Learned estimates of DFT results for known or invented materials (not first-principles results).

When trigonal Ag12GaCr3Zr3S18 [P3] is calculated with ML-DFT-r2SCAN, the Debye temperature of the mean phonon frequency is 344 K.
When monoclinic AsO4Te [P21/c] is calculated with ML-r2SCAN+U, the Debye temperature of the mean phonon frequency is 715 K.
We ran ML-DFT-r2SCAN on BaZnB2O5 [C2] and found that its Debye temperature of the mean phonon frequency is 972 K.
When SrZn2CaF8 [P2/m] is calculated with ML-DFT-r2SCAN, the Debye temperature of the mean phonon frequency is 458 K.
We ran ML-r2SCAN+rVV10 on triclinic cesium calcium magnesium chloride CsCa2MgCl11 [P-1] and found that its Debye temperature of the mean phonon frequency is 308 K.
When SmTaO4 [C2/c] is calculated with ML-DFT-r2SCAN, the Debye temperature of the mean phonon frequency is 684 K.
We ran ML-r2SCAN+rVV10 on Ba3SiS5 [I4/mcm] and found that its Debye temperature of the mean phonon frequency is 364 K.
We ran ML-r2SCAN+rVV10 on monoclinic BS2O6 [P21/c] and found that its Debye temperature of the mean phonon frequency is 1064 K.
We ran ML-r2SCAN+rVV10 on In5P3S3 [Cm] and found that its Debye temperature of the mean phonon frequency is 381 K.
When trigonal MnSrSbO6 [P-31c] is calculated with ML-r2SCAN+U, the Debye temperature of the mean phonon frequency is 666 K.
We ran ML-DFT-r2SCAN on monoclinic Ag3GeCl7 [Cm] and found that its Debye temperature of the mean phonon frequency is 282 K.
When triclinic CdSrSiS4 [P-1] is calculated with ML-r2SCAN+rVV10, the Debye temperature of the mean phonon frequency is 428 K.
When monoclinic C4H7N3O3 [P21/c] is calculated with ML-DFT-r2SCAN, the Debye temperature of the mean phonon frequency is 2153 K.
We ran ML-r2SCAN+U on tetragonal iron silver palladium fluoride Fe4AgPd3F24 [P-42m] and found that its Debye temperature of the mean phonon frequency is 548 K.
We ran ML-r2SCAN+rVV10 on Cs2AgYI6 [P2/c] and found that its Debye temperature of the mean phonon frequency is 136 K.
When monoclinic potassium vanadium silver oxide K3V2Ag3O8 [C2/c] is calculated with ML-DFT-r2SCAN, the Debye temperature of the mean phonon frequency is 554 K.
When orthorhombic Sr2BN2H [Pnma] is calculated with ML-DFT-r2SCAN, the Debye temperature of the mean phonon frequency is 920 K.
We ran ML-DFT-r2SCAN on orthorhombic Ni6SiB2 [Immm] and found that its Debye temperature of the mean phonon frequency is 565 K.
We ran ML-r2SCAN+U on triclinic zinc cobalt oxide Zn2Co3O8 [P-1] and found that its Debye temperature of the mean phonon frequency is 790 K.
When rhombohedral strontium bismuth rhodium oxide Sr3BiRhO6 [R-3c] is calculated with ML-DFT-r2SCAN, the Debye temperature of the mean phonon frequency is 516 K.
We ran ML-DFT-r2SCAN on rhombohedral Y-In compound Y2In17 [R-3m] and found that its Debye temperature of the mean phonon frequency is 157 K.
When rhombohedral SnP2S6 [R3] is calculated with ML-r2SCAN+rVV10, the Debye temperature of the mean phonon frequency is 510 K.
When cubic francium sodium iron fluoride Fr2NaFeF6 [Fm-3m] is calculated with ML-r2SCAN+U, the Debye temperature of the mean phonon frequency is 390 K.
We ran ML-DFT-r2SCAN on monoclinic potassium indium sulfide KIn5S8 [C2/m] and found that its Debye temperature of the mean phonon frequency is 340 K.